Estimates, from a fitted model

ML-estimated electrical resistivity ρ [μΩ-cm]:
C4NiTi3 (Immm) | 78
MoSn2 | 105
Ag2As | 51
RhVZr2 | 69
AgGe4LuZr3 | 98
Fe3Sn7 | 92
H5HoTi3 | 58
PdTe4Au | 120
Dy0.1Eu0.9 | 127
CaCo2N2 | 55
Nb0.92Gd0.08 | 43.0
CsOs2Se6 | 280
AlCa | 26.1
GeNSn (P4/nmm) | 60
InGePt | 34.3
GePt2 (I4/mmm) | 9.9
Au9Bi5 | 41.8
Cr8As | 145
RbSr2O | 27.9
AgHoP2 | 44.6
AuCeGe3 | 62
PrB2Rh2Ni | 56
Cr3N2 | 99
As2Co13Er3 | 89